| Crystal | Symmetry | Case | Theory | Result |
|---|---|---|---|---|
| Mg2CdBe2Te5(100) | No. 119 | from the bulk band edges | ML-HSE06 hybrid DFT | IP 5.73 eV |
| Cu2SiO3 | No. 5 | - | ML-r2SCAN+rVV10 | E_f -1.70 eV/atom |
| La2AuTe | No. 63 | - | ML-r2SCAN+rVV10 | plasma energy ħω_p 2.76 eV |
| amorphous (SiO2)0.693(Al2O3)0.216(La2O3)0.092 | - | - | an ML model of a learned potential | density ρ 3.02 g cm⁻³ |